Surrogate-model predictions

With ML-predicted r2SCAN, we obtain for interstitially diffusing Sb in charge state -1 in CdTe (zinc-blende) an activation energy for migration of 0.69 eV.
With ML-estimated r2SCAN, we obtain for interstitially diffusing P, q = 0 in SiGe (F-43m) (ordered zinc-blende) a long-range migration barrier of 0.53 eV.
With ML-estimated HSE06, we obtain for an extra H atom between lattice sites in the first coordination shell of Mo substituting for B in cubic BN an energy released by the reaction Mo_B(+1) + H_i(+1) → Mo_B–H_i(+2) of 0.54 eV.
Calculations on the Be interstitial in the first coordination shell of an extra F atom between lattice sites in alpha-quartz SiO2 (P3221) with estimated HSE06 (remark: shallow levels aren't counted) yield a location of ε(+1/-1) above the valence band edge of 6.21 eV.
With ML-HSE06, we obtain for Ba on Sr's site next to interstitial Li in tetragonal SrTiO3 (I4/mcm) a complex binding energy with E_F at the host's own trapped hole's level of -0.2 eV.
With ML-HSE06, we obtain for the V_Sn-Cr_i complex in rutile SnO2 a reaction energy gain for v_Sn(-1) + Cr_i(+2) → v_Sn–Cr_i(+1) of 5.03 eV.
Calculations on N on the Si site paired with a Co interstitial in diamond cubic Si (Fd-3m) with ML-estimated HSE06 yield a binding energy (positive if they attract) (Fermi level at the conduction band's bottom) of 1.52 eV.
With ML-predicted HSE06, we obtain for Mo on Ge's site next to a vacancy of Ge in quartz-type GeO2 (remark: shallow levels aren't counted) a 0/-1 thermodynamic level below the CBM of 1.78 eV.
With ML-predicted HSE06, we obtain for the Si_Zn-Ta_Zn complex in zinc-blende ZnSe (remark: shallow levels aren't counted) a CBM-referenced depth of ε(+1/0) of 0.11 eV.
With ML-predicted HSE06, we obtain for substitutional Hf on the Zr site paired with P on the Si sublattice at nearest-neighbour distance in zircon, ZrSiO4 an energy gain upon Hf_Zr(-1) + P_Si(-1) → Hf_Zr–P_Si(-2) of 0.25 eV.
Calculations on the interstitial Zr atom, q = 0 in Al2O3 (θ-phase) with ML-predicted r2SCAN yield a long-range migration barrier of 0.78 eV.
With estimated HSE, we obtain for F on C's site next to interstitial vanadium (V, which isn't a vacancy) in 4H-SiC (P63mc) a binding energy of the complex for F_C (q = +1) + vanadium_i (q = +2) → (F_C–vanadium_i) (q = +3) (energy released on pairing) of 0.27 eV.
Calculations on the -2 state of Si atom at an interstitial site in La2O3 (P-3m1) (hexagonal) with ML-estimated r2SCAN yield a rate-limiting migration barrier of 1.21 eV.
With ML-predicted HSE06, we obtain for a nearest-neighbor pair of C replacing an O atom and C replacing a Ga atom in beta-Ga2O3 (C2/m) (remark: shallow levels aren't counted) a charge transition level (+5/+3) below the conduction band minimum of 2.41 eV.
Calculations on I substituting N and migrating via a N vacancy in charge state -1 in wurtzite GaN with ML-estimated r2SCAN yield a rate-limiting migration barrier of 4.48 eV.
Calculations on a single Cd atom replacing Zr as a nearest neighbour of one P atom in place of a host O atom in baddeleyite (ZrO2) with estimated HSE06 yield a binding energy of the +5 complex of 3.48 eV.